Learned estimates of DFT results for materials that may not exist (not simulated directly).

| crystal | symmetry | functional | remark | result |
|---|---|---|---|---|
| amorphous Ba-Si-Lu-La-O (cation ratio Ba:Si:Lu:La = 31:24:23:22) | - | ML-r²SCAN | a learned potential made the glass | static dielectric constant ε$_0$ 14.5 |
| amorphous B$_{39.3}$W$_3$O$_{37.5}$N$_{20.2}$ | - | ML-r²SCAN with HSE06's shift | a learned potential made the glass; this method failed a lab check | predicted Tauc-plot optical bandgap 4.35 eV |
| V$_3$B$_2$ (100) on top of NdBO$_3$ (011) | - | ML-r²SCAN+rVV10 | this method failed a lab check | W$_{sep}$ 1.82 J/m^2 |
| amorphous Pb-Te-La-O (cation ratio Pb:Te:La = 42:41:17) | - | ML-r²SCAN+rVV10 | a learned potential made the glass | ρ 6.69 g cm⁻³ |
| ZrTe$_2$/ML α-In$_2$Se$_3$ (octahedral In down) contact | - | ML-r²SCAN+rVV10 | - | unrelaxed work of separation W$_{sep}$ 0.28 J/m^2 |
| Nd2Mg2NiN2O12 | R-3 | ML-r²SCAN | without LO-TO splitting | top zone-centre optical mode 1124 1/cm |
| triclinic As5 Cd2 Li1 Mg1 Si2(1 $\bar{3}$ 1) slab | P$\bar{1}$ | ML-r²SCAN+rVV10 | - | valence band maximum below the vacuum level 5.02 eV |
| amorphous Al$_{23.3}$Ca$_{11.6}$B$_{8.2}$O$_{52.9}$N$_4$ | - | ML-r²SCAN+rVV10 | a learned potential made the glass | Young's modulus E 93 GPa |